compound  space group  system  functional  solution enthalpy referenced to the pure solute element [eV]
hexagonal titanium  P63/mmc, hexagonal  dilute Mn solute  ML-DFT-r2SCAN  0.1
fcc cobalt  -  dilute Ag solute  ML-DFT-r2SCAN  1.7
cubic tantalum  Im-3m, cubic  dilute Al solute  ML-DFT-r2SCAN  -0.4
hexagonal hafnium  P6/mmm, hexagonal  dilute Co solute  ML-DFT-r2SCAN  1.0
platinum  -  dilute Ti solute  ML-DFT-r2SCAN  -4.1
Rh  Fm-3m  dilute Ni solute  ML-DFT-r2SCAN  0.2
copper  -  dilute Cr solute  ML-DFT-r2SCAN  0.6
cubic barium  Fd-3m, cubic  dilute Si solute  ML-DFT-r2SCAN  -0.2
hexagonal zirconium  P63/mmc, hexagonal  dilute Mn solute  ML-DFT-r2SCAN  0.4
hexagonal ytterbium  P63/mmc, hexagonal  dilute Ni solute  ML-DFT-r2SCAN  0.6
bcc chromium  -  dilute Sr solute  ML-DFT-r2SCAN  5.5